Rough figures, taken from calculations and perturbed at random

crystal  symmetry  system  functional  remark  result
rhombohedral LaAlO3  -  vacancy left by a missing La atom with Si at a site normally held by Al as its nearest neighbour  approximate HSE06  the host may rearrange around Si_Al–v_La(0)  energy of the 0/-1 transition above the valence band top 1.2 eV
hexagonal La2O3  P-3m1  C on La's site  approximate HSE06  C_La can rearrange into a lower defect; the host may rearrange around C_La(+3)  +4/+3 ionization level above the VBM 0.55 eV
monoclinic ZrO2  -  substitutional Y on the Zr sublattice  approximate HSE06  the host may rearrange around Y_Zr(+1)  transition level for +1/0 relative to the VBM 0.8 eV
Si2N2O  Cmc21  C_N-P_Si complex  approximate HSE06  -  ε(+1/0) above the valence band maximum 1.51 eV
polar orthorhombic HfO2  -  nearest-neighbor pair of the O vacancy and substitutional C on the O sublattice  approximate HSE06  -  E(+3/+2) − E_VBM 2.76 eV
wurtzite GaN  P63mc  C at a site normally held by N as a nearest neighbour of Zn substituting for Ga  approximate HSE06  -  transition level above valence band (-1/-2) 1.44 eV
Hf0.5Zr0.5O2 in hafnia's polar orthorhombic form, with Hf and Zr in alternate (001) planes  -  C_O-Sc_Hf pair  approximate HSE06  the host may rearrange around C_O–Sc_Hf(+5); C_O–Sc_Hf(+5) may not be converged; the host may rearrange around C_O–Sc_Hf(+3)  (+5/+3) level measured from the valence band maximum 2.88 eV
4H-SiC  P63mc  nearest-neighbor pair of a missing C atom and a Ge_Si substitution  approximate HSE06  -  location of ε(+2/+1) above the valence band edge 1.3 eV
alpha-Al2O3  R-3c  C_O substitutional defect directly beside a single C atom replacing O  approximate HSE06  a level of C_O–C_O may be missing  0/-1 charge-state transition energy above the VBM 4.78 eV
bixbyite In2O3  -  single In vacancy with Zr at a site normally held by In as its nearest neighbour  approximate HSE06  Zr_In–v_In(+2) can rearrange into a lower defect; the host may rearrange around Zr_In–v_In(+2); the host may rearrange around Zr_In–v_In(+1)  transition level above valence band (+2/+1) 0.69 eV
bixbyite Y2O3  -  complex of a single O vacancy and one F atom in place of a host O atom at nearest-neighbour separation  approximate HSE06  at or just beyond a band edge in HSE06  (-2/-3) level measured from the valence band maximum 5.89 eV
wurtzite AlN  -  Ge_Al-Y_Al pair  approximate HSE06  the host may rearrange around Ge_Al–Y_Al(-1); the host may rearrange around Ge_Al–Y_Al(-2); some electrons of Ge_Al–Y_Al(-2) may be the host's own; a lower state of Ge_Al–Y_Al(-2) may be missing  transition level above valence band (-1/-2) 5.9 eV
α-quartz SiO2  P3221  Si vacancy  approximate HSE06  the host may rearrange around v_Si(-2); v_Si(-3) may not be converged  ε(-2/-3) referenced to the valence band edge 5.19 eV
bulk hexagonal BN  -  Si occupying one B site immediately neighbouring a single N vacancy  approximate HSE06  Si_B–v_N(0) has rearranged away from the named sites  E(0/-1) − E_VBM 3.87 eV
zinc-blende GaAs  F-43m  Zn substituting for Ga beside Zn in place of one Ga atom  approximate HSE06  -  thermodynamic -1/-2 level above the valence band 0.46 eV
cassiterite (SnO2)  -  Ta_Sn-V_Sn complex  approximate HSE06  the host may rearrange around Ta_Sn–v_Sn(0); Ta_Sn–v_Sn can rearrange into a lower defect  0/-2 level relative to the VBM 2.01 eV
β-Si3N4  P63/m  complex of C on the N sublattice and the C_Si substitutional defect at nearest-neighbour separation  approximate HSE06  -  0/-1 ionization level above the VBM 1.86 eV
β-Ga2O3  C2/m  nearest-neighbor pair of a H interstitial and Be substituting for Ga  approximate HSE06  -  E(+1/0) − E_VBM 0.76 eV
diamond  -  S occupying one C site as a nearest neighbour of substitutional S on the C site  approximate HSE06  -  thermodynamic 0/-1 level above the valence band 3.78 eV
bixbyite Sc2O3  -  F_O substitution  approximate HSE06  -  thermodynamic charge transition level (0/-1) from the valence band 5.21 eV